Machine-learning estimates for possibly hypothetical materials (not first-principles results):

Task: estimate the ML-r2SCAN with HSE06 band edges result for N vacancy in Zn2InTaN4 (Pmn21) (in the growth that favours it most) (remark: further charges may be stable).
Answer: defect formation energy at mid-gap 1.6 eV

Task: estimate the ML model of the study of a defect (r2SCAN, against HSE06's band edges) result for a native O interstitial in Cu10Gd2Si3O20 (#13) (remark: further charges may be stable).
Answer: defect formation energy E_f (EF at midgap, most favorable chemical potentials) 1.8 eV

Task: estimate the ML-r2SCAN with HSE06 band edges result for a H interstitial defect in russellite WBi2O6 (in the growth limit that most favours this defect) (remark: further charges may be stable).
Answer: defect formation energy at mid-gap -0.1 eV

Task: estimate the ML-r2SCAN+rVV10 with HSE06 band edges result for substitutional Ga on the In site in InLiSe2 (#122) (in the growth limit that most favours this defect) (remark: further charges may be stable).
Answer: defect formation energy at mid-gap 0.0 eV

Q: What does ML-r2SCAN+rVV10 with HSE06 band edges give for the W vacancy in ordered W0.5Mo0.5Se2 (#164) (in the growth limit that most favours this defect) (remark: further charges may be stable)?
A: The defect formation energy at mid-gap is 3.4 eV.

Q: What does ML-r2SCAN with HSE06 band edges give for C on Sb's site in TaRuSb (F-43m) (in the growth that favours it most) (remark: further charges may be stable)?
A: The defect formation energy at mid-gap is 6.1 eV.

Task: estimate the ML-r2SCAN with HSE06 band edges result for Hf vacancy in Ba4Hf3SnO12 (P-1) (in the growth that favours it most) (remark: further charges may be stable).
Answer: defect formation energy at mid-gap 1.3 eV

Q: What does ML-r2SCAN with HSE06 band edges give for a H interstitial defect in WRuO4 (#18) (in the growth limit that most favours this defect) (remark: further charges may be stable)?
A: The defect formation energy at mid-gap is 1.0 eV.

Task: estimate the ML-r2SCAN with HSE06 band edges result for substitutional Ga on the Ni site in wurtzite NiO (in the growth limit that most favours this defect) (remark: further charges may be stable).
Answer: defect formation energy at mid-gap 0.4 eV

Task: estimate the ML model of the study of a defect (r2SCAN, against HSE06's band edges, with one trapped carrier's self-interaction removed) result for interstitial H in Lu2O3 (C2) (remark: further charges may be stable).
Answer: defect formation energy E_f (EF at midgap, most favorable chemical potentials) 1.0 eV

Task: estimate the ML-r2SCAN with HSE06 band edges result for the Sb vacancy in SbBiO4 (#14) (in the growth limit that most favours this defect) (remark: further charges may be stable).
Answer: defect formation energy at mid-gap 5.3 eV

Task: estimate the ML-r2SCAN with HSE06 band edges result for substitutional Mg on the Lu site in Nd3LuO6 (#5) (in the growth limit that most favours this defect) (remark: further charges may be stable).
Answer: defect formation energy at mid-gap 0.6 eV